Estimated by a model fitted to DFT

According to surrogate r²SCAN+rVV10, Ta2Se(001) grown on TaSi2(0001) has an ideal work of separation of 0.9 J/m^2. According to surrogate r²SCAN+rVV10, the BeO(11−20) (wurtzite structure)/Cu(001) interface (remark: this method failed a lab check: a work of adhesion's change between two substrates) has an ideal work of separation of 0.7 J/m^2. According to surrogate r²SCAN+rVV10, Rh(110) grown on Y5Ge3(10-10) has an ideal work of separation of 4.5 J/m^2. According to surrogate r²SCAN+rVV10, P-4m2 CdZnTe2(001) [zincblende (100)] on F-43m BP(100) has an ideal work of separation of 1.5 J/m^2. According to surrogate r²SCAN+rVV10, Ti2InN(0001) grown on CaCN2(11-20) (remark: this method failed a lab check: work of separation) has an ideal work of separation of 1.3 J/m^2. At the surrogate r²SCAN+rVV10 level, W5Si3(101) grown on CuGaTe2(110) (remark: this method failed a lab check: work of separation) shows an ideal work of separation of 1.9 J/m^2. At the surrogate r²SCAN+rVV10 level, BaPbO3(121) grown on CsCl(110) shows an ideal work of separation of 0.5 J/m^2. At the surrogate r²SCAN+rVV10 level, P63/mmc Ta2GaC(0001) on R-3m Ba2NF(01-12) (remark: this method failed a lab check: work of separation) shows an ideal work of separation of 0.9 J/m^2. According to surrogate r²SCAN+rVV10, Cmcm V2B3(010) on Pmn21 Cu2MgSiSe4(110) (remark: this method failed a lab check: work of separation) has an ideal work of separation of 1.9 J/m^2. According to surrogate r²SCAN+rVV10, NiSi2(111) grown on SiTe2(01-11) has an ideal work of separation of 0.9 J/m^2. According to surrogate r²SCAN+rVV10, TaSe3(10-1) grown on Ni(111) has an ideal work of separation of 1.3 J/m^2. At the surrogate r²SCAN+rVV10 level, Pbam Y4C5(010) on Cmcm ZrSi(001) shows an ideal work of separation of 2.6 J/m^2.